| Compound | Space group | Theory | Remark | Result |
|---|---|---|---|---|
| TbCuB5O10 | Ibam, no. 72 | ML-r2SCAN | 4f levels left out | estimated gap slope with log volume 0.74 eV |
| Cu2SnTe3 (010)/CaZrO3 (100) interface | - | ML-r²SCAN+rVV10 with HSE06 band edges | this method failed a lab check | hole barrier 3.54 eV |